crystal, space group, system, theory, remark, result
ZrAs2O7, "P2_1/c, #14", -, ML-r²SCAN, -, electronic permittivity 3.0
Al0.8125Ga0.1875As/In0.9375Al0.0625P heterojunction on a (001) GaAs substrate, -, -, ML-HSE06+SOC, this method failed a lab check, hole barrier from the first layer into the second -0.1 eV
Ti5Si3/InGaP2(001) Schottky junction, -, -, ML-r²SCAN, -, interface energy 0.0 J/m²
PmUSn3, "P-4m2, #115", -, ML-r²SCAN, -, plasma frequency 2.5 eV
Hf2Ta2Bi2MoRu, R3m, -, ML-r²SCAN, -, predicted band gap 0.0 eV
amorphous Si87Al13 oxynitride with 40% N, -, -, an ML model of a learned potential, -, density 2.7 g/cm³
ZnFe2O4, "I-4, #82", (1 1 0) slab, ML-r²SCAN, -, surface energy 1.1 J/m²
melt-quenched amorphous In22.2Mg22.2O55.6, -, -, ML-r2SCAN+rVV10, a learned potential made the glass, Young's modulus 117 GPa
Sr5Nb2O10, "P2_1, #4", -, ML-HSE, -, predicted band gap 4.5 eV
monolayer PdS2 on Ni(100), -, -, ML-r2SCAN+rVV10, -, unrelaxed work of separation 2.7 J/m²
trigonal SrMg2As2(10-11)/trigonal CaMg2N2(10-11) heterointerface, -, -, ML-r2SCAN+rVV10 with HSE06 band edges, -, valence offset (film less substrate) 0.4 eV
mullite-type Bi2Al4O9(100)/TiO2(110) [P4_2/mnm] heterointerface, -, -, ML-r2SCAN+rVV10 with HSE06 band edges, -, valence offset (film less substrate) 1.8 eV
LaRh2P2, P4/nmm, (103) surface, an ML model of the study of adsorption in HSE06+D4 (starting from r2SCAN's structures), -, adsorption energy of F by HSE06+D4 -1.7 eV
TlCo(SO4)2, "C2/m, #12", -, ML-r2SCAN+U and HSE06, -, static dielectric constant 11
amorphous molybdenum-palladium (73 at.% Mo and 27 at.% Pd), -, -, ML-r²SCAN, a learned potential made the glass, formation energy 0.3 eV/atom
amorphous Si89Y11 oxynitride with 60% N, -, -, ML-r2SCAN+rVV10, a learned potential made the glass, Young's modulus 169 GPa